Estimated by a model fitted to DFT

## YGe$_3$(010) (Cmcm) deposited on W(100) (Im$\bar{3}$m)
surrogate r²SCAN+rVV10 results
work of separation (WoS): 4.3 J/m²

## I4/mmm ZrH2(112) on P63/mmc InGaO3(10-12)
surrogate r²SCAN+rVV10 results
remark: this method failed a lab check: work of separation
work of separation (WoS): 2.6 J/m²

## ScPt$_3$(110) (Pm$\bar{3}$m) deposited on InTe(110) (Fm$\bar{3}$m)
surrogate r²SCAN+rVV10 results
work of separation (WoS): 2.6 J/m²

## P4/mmm BaNb4O6(001) on P63/mmc AuSn(10-10)
surrogate r²SCAN+rVV10 results
work of separation (WoS): 0.9 J/m²

## VTc(110) (Pm$\bar{3}$m) deposited on TaB$_2$(10$\bar{1}$1) (P6/mmm)
surrogate r²SCAN+rVV10 results
work of separation (WoS): 4.9 J/m²

## FeS$_2$(100) (Pa$\bar{3}$) deposited on Cu$_3$TaS$_4$(100) (P$\bar{4}$3m)
surrogate r²SCAN+rVV10 results
work of separation (WoS): 1 J/m²

## trigonal PtSe2(0001) on a cubic Cs2PtCl6(111) substrate
surrogate r²SCAN+rVV10 results
remark: this method failed a lab check: work of separation
work of separation (WoS): 0.3 J/m²

## Ru$_2$B$_3$(10$\bar{1}$1) (P6$_3$/mmc) deposited on Pt(111) (Fm$\bar{3}$m)
surrogate r²SCAN+rVV10 results
work of separation (WoS): 4.6 J/m²

## ZrMo$_2$(100) (Fd$\bar{3}$m) deposited on ZrB$_{12}$(110) (Fm$\bar{3}$m)
surrogate r²SCAN+rVV10 results
work of separation (WoS): 5 J/m²

## Rh$_2$P(100) (Fm$\bar{3}$m) deposited on Cr$_3$Si(100) (Pm$\bar{3}$n)
surrogate r²SCAN+rVV10 results
work of separation (WoS): 5 J/m²

## Ta$_6$S(100) (C2/c) deposited on LaZn(110) (Pm$\bar{3}$m)
surrogate r²SCAN+rVV10 results
work of separation (WoS): 2.6 J/m²

## Mg$_3$Sb$_2$(0001) (P$\bar{3}$m1) deposited on RbTmS$_2$(10$\bar{1}$4) (R$\bar{3}$m)
surrogate r²SCAN+rVV10 results
work of separation (WoS): 0.9 J/m²

## Au(111) (Fm$\bar{3}$m) deposited on Ni$_3$Se$_2$(10$\bar{1}$1) (R32)
surrogate r²SCAN+rVV10 results
work of separation (WoS): 1.3 J/m²

## Pm-3m ScRh3(111) on Pnma SnSe(100)
surrogate r²SCAN+rVV10 results
remark: this method failed a lab check: work of separation
work of separation (WoS): 1.9 J/m²

## CuAu(101) on LiNbO3(11−20) (lithium niobate structure)
surrogate r²SCAN+rVV10 results
remark: this method failed a lab check: a work of adhesion's change between two substrates
interfacial cleavage energy: 1 J/m²

## Im-3m Ta(110) on P63/mmc Sc2O2S(0001)
surrogate r²SCAN+rVV10 results
remark: this method failed a lab check: work of separation
work of separation (WoS): 1.8 J/m²

## Ru(0001) (P6$_3$/mmc) deposited on BeO(0001)B (P6$_3$mc)
surrogate r²SCAN+rVV10 results
remark: this method failed a lab check: work of separation
work of separation (WoS): 1.7 J/m²

## TmMg(100) (Pm$\bar{3}$m) deposited on HfB$_{12}$(111) (Fm$\bar{3}$m)
surrogate r²SCAN+rVV10 results
work of separation (WoS): 4.5 J/m²

## LaCu$_2$(0001) (P6/mmm) deposited on InSbS$_3$(001) (Pnma)
surrogate r²SCAN+rVV10 results
remark: this method failed a lab check: work of separation
work of separation (WoS): 2.3 J/m²

## Ti$_2$GaN(0001) (P6$_3$/mmc) deposited on LaYO$_3$(110) (Pnma)
surrogate r²SCAN+rVV10 results
remark: this method failed a lab check: work of separation
work of separation (WoS): 2.5 J/m²

## TmAu(111) (Pm$\bar{3}$m) deposited on Ti$_3$Al(0001) (P6$_3$/mmc)
surrogate r²SCAN+rVV10 results
work of separation (WoS): 2.9 J/m²

## I4/mmm Ba2ZrO4(001) on Fm-3m SrS(100)
surrogate r²SCAN+rVV10 results
work of separation (WoS): 1.2 J/m²

## P63/mmc Ho(0001) on P63/mcm Y5Si3(10-10)
surrogate r²SCAN+rVV10 results
work of separation (WoS): 2.5 J/m²

## LaPt$_2$(111) (Fd$\bar{3}$m) deposited on Ta$_2$C(0001) (P$\bar{3}$m1)
surrogate r²SCAN+rVV10 results
work of separation (WoS): 3.6 J/m²